Q: What does ML-r²SCAN give for RuB2 on InGaP2(110)?
A: The specific interface energy γi is 1.27 J/m².